Estimates, from a fitted model

ML-estimated Young's modulus [GPa]
intermetallic Ni0.73Cu0.27 193
Eu2Te3 48.4
HC2B2 122
intermetallic Ni0.1Cu0.9 149
Ti3Si0.66Ge0.34C2 323
Ti0.65Ta0.11V0.204P0.036C 463
Cc Si0.96Sn0.04O2 64
intermetallic CoNiMg2 115
Ti3Al1.1Si1.72Co0.08 233
Hf0.2Nb0.8C (hafnium niobium carbide) 480
C0.97Ga0.03 316
B2Cu0.6W0.4 390
Lu0.96Se0.02Te0.98 65
CsNdV4O12 (cesium neodymium vanadium oxide) 62
NGe2 121
Ti0.08Ta0.92C (titanium tantalum carbide) 518